Sr2SbBr [I41/amd, No. 141] was studied in ML-r2SCAN+rVV10 shifted to the HSE06 gap, where its birefringence in the long-wavelength limit equals 0.057.